glassy Ga0.13Sb0.28Te0.11Se0.48 by ML-r2SCAN+D3 (remark: a learned potential made the glass) → estimated bandgap energy with band tails omitted 1.46 eV
BL GaSb2S4Cl by ML-r2SCAN+rVV10 (remark: this method failed a lab check) → work of separation 0.370 J/m²
Zn8TeSe7 in No. 216 by ML-r2SCAN+rVV10 → m_h* 0.66 m_e
amorphous Ta56Sr44 oxide by ML-DFT-r2SCAN (remark: a learned potential made the glass) → static dielectric constant 14.5